Machine-learning estimates, not calculations

We ran ML-predicted r2SCAN+rVV10 on Cu₂SnTe₃ (010) [Imm2] on a RuSb₂ (010) [Pnnm] substrate (remark: this method failed a lab check: work of separation) and found that its work of separation is 1.12 J/m^2.
We ran ML-predicted r2SCAN+rVV10 on Re (0001) on MoN (0001) (remark: this method has passed no lab check, and failed one on pairs that react) and found that its work of separation is 4.11 J/m^2.
We ran ML-predicted r2SCAN+rVV10 on Sn (101) [I4₁/amd] on a V₃B₄ (001) [Immm] substrate and found that its work of separation is 3.23 J/m^2.
When BaTiO₃ (110) [P4mm] on an InGaAs₂ (112) [P4̄m2] [zincblende (110)] substrate is calculated with ML-predicted r2SCAN+rVV10, the work of separation is 1.14 J/m^2.
We ran ML-predicted r2SCAN+rVV10 on La(111) on TiSi2(111) (C49 structure) (remark: this method has passed no lab check, and failed one on pairs that react) and found that its work of separation is 2.85 J/m^2.
We ran ML-predicted r2SCAN+rVV10 on ScAs (100) [Fm3̄m] on a Ni₃S₂ (011̄2) [R32] substrate and found that its work of separation is 2.11 J/m^2.
We ran ML-predicted r2SCAN+rVV10 on Pnma IrGe(011) on P63/mmc Mg(0001) and found that its work of separation is 2.24 J/m^2.
When Pm-3n Nb3Pt(110) on P4/mbm Hf3Ge2(110) is calculated with ML-predicted r2SCAN+rVV10, the work of separation is 4.63 J/m^2.
When P-6m2 WC(10-10) on P-3m1 CaZn2P2(10-11) is calculated with ML-predicted r2SCAN+rVV10 (remark: this method failed a lab check: work of separation), the work of separation is 1.34 J/m^2.
When V (110) on Ti-terminated Ti₂AlN (0001) is calculated with ML-predicted r2SCAN+rVV10 (remark: this method has passed no lab check, and failed one on pairs that react), the work of separation is 5.11 J/m^2.
When Sm₂O₂S (0001) [P3̄m1] on a MgBr₂ (0001) [P3̄m1] substrate is calculated with ML-predicted r2SCAN+rVV10, the work of separation is 0.36 J/m^2.
When Pm-3m NbO(100) on Fm-3m LiCl(100) is calculated with ML-predicted r2SCAN+rVV10 (remark: this method failed a lab check: work of separation), the work of separation is 0.53 J/m^2.
When Pd₇Se₂ (001) [P2₁/c] on a LaScO₃ (100) [Pnma] substrate is calculated with ML-predicted r2SCAN+rVV10 (remark: this method failed a lab check: work of separation), the work of separation is 1.25 J/m^2.
When PdGe (011) [Pnma] on a WC (101̄1) [P6̄m2] substrate is calculated with ML-predicted r2SCAN+rVV10, the work of separation is 2.94 J/m^2.
When YSi₂ (101) [I4₁/amd] on a Co (101̄1) [P6₃/mmc] substrate is calculated with ML-predicted r2SCAN+rVV10, the work of separation is 3.75 J/m^2.
When Cu (100) [Fm3̄m] on a PtIn₂ (110) [Fm3̄m] substrate is calculated with ML-predicted r2SCAN+rVV10, the work of separation is 2.58 J/m^2.